Estimated by a model fitted to DFT

When interstitial Mn next to interstitial vanadium (V, which isn't a vacancy) in diamond cubic Si (Fd-3m) is calculated with ML-estimated HSE06, the binding energy Eb (energy cost of separating the pair) for Fermi level in the middle of the gap is 0.72 eV.
When a complex of Ge replacing a Si atom and a vacancy on the C site in 3C-SiC (F-43m) is calculated with ML-predicted HSE06 (remark: shallow levels aren't counted), the ε(+2/+1) − E_V is 1.7 eV.
We ran ML-estimated HSE06 on a complex of the Si-on-Zr substitution and a single Te atom replacing O at nearest-neighbour separation in monoclinic ZrO2 and found that its binding energy (positive if they attract) (Si_Zr(0) + Te_O(+2) → Si_Zr–Te_O(+2)) is 2.15 eV.
We ran ML-predicted HSE06 on substitutional silver on the hafnium sublattice next to carbon in place of one oxygen atom in monoclinic HfO2 (P21/c) and found that its stabilization energy of the pair in Ag_Hf(-3) + C_O(+3) → Ag_Hf–C_O(0) is 3.62 eV.